ML-r2SCAN predicts that Zr5Rh4Fe in P4/mmm, #123 has a mean sound speed of 2.38 km s⁻¹. ML-r2SCAN gives Mn5CoSi2 in Amm2, #38 an absolute value of the spin polarization at E_F of 7.8 %.